Within ML-r²SCAN, Br in Ni at 800 K is found to have a free energy of segregation to grain boundaries of -1.24 eV.
The (510) surface plane of palladium phosphide (Pd7P3) in C2/m was studied in ML-r²SCAN, where its work function equals 4.99 eV.